Machine-learning estimates for possibly hypothetical materials (not calculations).

GaRe2O9 (Cmc2_1)
functional: ML-r2SCAN+U+rVV10 and HSE06
maximum polar-mode LO frequency ωLO: 1088 cm^-1

TiS2MoO6 (R3)
functional: ML-r2SCAN+U and HSE06
maximum polar-mode LO frequency ωLO: 960 cm^-1

portlandite Ca(OH)2
functional: ML-r2SCAN+rVV10 and r2SCAN
maximum polar-mode LO frequency ωLO: 3768 cm^-1

CaMg2Al2Te3Se3 (P2_1)
functional: ML-r2SCAN+rVV10 and r2SCAN
maximum polar-mode LO frequency ωLO: 390 cm^-1

C4H10BClN2O (P-1)
functional: ML-r2SCAN
maximum polar-mode LO frequency ωLO: 3316 cm^-1

C4H6ON3Cu (I-42d)
functional: ML-r2SCAN+rVV10 and r2SCAN
maximum polar-mode LO frequency ωLO: 3348 cm^-1

Ce4MgTe7 (P-3m1)
functional: ML-r2SCAN and r2SCAN+rVV10
maximum polar-mode LO frequency ωLO: 220 cm^-1

Rb2Sn2Ge2O7 (P-3m1)
functional: ML-r2SCAN and HSE06
maximum polar-mode LO frequency ωLO: 878 cm^-1

Li2Ba2CeO5 (C2/m)
functional: ML-r2SCAN
maximum polar-mode LO frequency ωLO: 664 cm^-1

Sr2Zn2CoO2Se2 (I4/mmm)
functional: ML-r2SCAN and PBEsol+U
maximum polar-mode LO frequency ωLO: 529 cm^-1

RbSbF6 (R-3)
functional: ML-PBEsol+U
maximum polar-mode LO frequency ωLO: 670 cm^-1

Cs8NaCa7PaCl27 (P42_12)
functional: ML-r2SCAN+rVV10 and r2SCAN
maximum polar-mode LO frequency ωLO: 310 cm^-1

AgGaSiSe4 (I-4)
functional: ML-r2SCAN+rVV10 and r2SCAN
maximum polar-mode LO frequency ωLO: 427 cm^-1

SrCoOTe (P6_3mc)
functional: ML-r2SCAN and HSE06
maximum polar-mode LO frequency ωLO: 590 cm^-1

Ca(SH)2 (P-3m1)
functional: ML-r2SCAN
maximum polar-mode LO frequency ωLO: 2672 cm^-1

Ag3CO3 (P-3c1)
functional: ML-r2SCAN
maximum polar-mode LO frequency ωLO: 1424 cm^-1

SrLaF5 (P4/mmm)
functional: ML-r2SCAN
maximum polar-mode LO frequency ωLO: 440 cm^-1

SnCl2 (P2_12_12_1)
functional: ML-r2SCAN
maximum polar-mode LO frequency ωLO: 269 cm^-1

Cu2BaS3 (Cc)
functional: ML-r2SCAN
maximum polar-mode LO frequency ωLO: 361 cm^-1

La2Zr2O5S2 (I4/mmm)
functional: ML-r2SCAN
maximum polar-mode LO frequency ωLO: 887 cm^-1

Ca2Rb(PO4)2 (C2/m)
functional: ML-r2SCAN and HSE06
maximum polar-mode LO frequency ωLO: 1187 cm^-1

Rb2Zn3S4 (Ibam)
functional: ML-r2SCAN
maximum polar-mode LO frequency ωLO: 337 cm^-1

MnVF7 (C2/m)
functional: ML-r2SCAN+U+rVV10 and HSE06
maximum polar-mode LO frequency ωLO: 798 cm^-1

BaGd2DyCuO6 (P21/c)
functional: ML-r2SCAN
maximum polar-mode LO frequency ωLO: 672 cm^-1